Surrogate-model predictions

Na2Se(110) with a PdHg(110) overlayer was studied in ML-predicted r2SCAN+rVV10 (remark: this method failed a lab check: work of separation), where its work of separation equals 0.68 J/m².
Within ML-predicted r2SCAN+rVV10, P4/mcc NbTe4(100) on Fm-3m Na2S(110) (remark: this method failed a lab check: work of separation) is found to have a work of separation of 0.39 J/m².
Within ML-predicted r2SCAN+rVV10, InSe(0001) (P6_3/mmc) with a PtTe(0001) overlayer (remark: this method failed a lab check: work of separation) is found to have a work of separation of 0.37 J/m².
Within ML-predicted r2SCAN+rVV10, TbN(100) with a RbHoS2(0001) overlayer is found to have a work of separation of 0.37 J/m².